This document contains no calculations or measurements, only machine-learned estimates of what each named method would give. Some random noise has been added.

As for a Re–Y defect pair (Re_Ge–Y_Ge) in Ge, the E_bind (neutral pair from neutral constituents, energy released on pairing) with ML-estimated HSE comes out at about 1.8 eV.
ML-estimated r²SCAN segregation energy (minimum dopant energy over interface sites minus its energy within the semiconductor) for Mg occupying one Si site at the interface between Gd3Si5 and SiGe(110) (remark: an idealized interface): -1.7 eV.
Our ML-estimated HSE estimate of the pair binding energy (energy cost of separating the pair) for neutral pair from neutral constituents for the S_O–Sb_O complex in cubic Y2O3 is 0.2 eV.
For In(101)/RuSi(110) with 13.0 C atoms per square nanometre between film and substrate (remark: not checked against measurements), the work of adhesion (energy per area to part the interface into relaxed surfaces, leaving the impurity where the energy is lower) expected from ML-estimated r²SCAN is 1.3 J m⁻².
